# A fitted model's guesses for real and hypothetical materials

ML-r2SCAN meta-GGA predicts that MoPdB (Pnma, no. 62) has an estimated energy gap of 0.00 eV. ML-r2SCAN meta-GGA gives Ba4Bi3CuSi12 (C2) an estimated energy gap of 0.00 eV. ML-r2SCAN meta-GGA predicts that LaPt3Ge2 (Imma, no. 74) has an estimated energy gap of 0.00 eV. ML-r2SCAN+rVV10 predicts that MgGe3Se6 (C2/m) has an estimated energy gap of 0.16 eV.